Output of a DFT surrogate for real and hypothetical materials (not first-principles results)

BaCa2F6 [I4/mmm] was studied in ML-r2SCAN, where its θ_D (from mean phonon frequency) equals 432 K.
Within ML-r2SCAN, HfLaN3Zr [#87] is found to have an elastic modulus c12 of 110 GPa.
LuMnS6ScZr [#14] was studied in ML-HSE06, where its predicted min. direct gap equals 2.06 eV.
Within ML-r2SCAN, InSr7 [#225] is found to have an absorptive part of the interband relative permittivity at 1.5 eV of 13.6.